Calculated results with some random noise added

{"formula": "HfZrO4", "sg": "Pc", "case": "single H interstitial directly beside W substituting for Hf, an ordered alloy", "xc": "approximate HSE06", "fixed-charge binding energy (q = +2) [eV]": -0.25}
{"formula": "4H-SiC", "case": "0 state of Pd atom at an interstitial site", "xc": "approximate r2SCAN", "diffusion barrier (within the (0 0 1) plane) [eV]": 0.9}